Machine-learning estimates, not calculations

| crystal | system | functional | binding energy (energy released on pairing) for Fermi energy at the conduction band edge [eV] |
|---|---|---|---|
| m-HfO2 | pair made of interstitial Li and a Nb-on-Hf substitution (Li_i–Nb_Hf) | estimated DFT-HSE06 | 0.12 |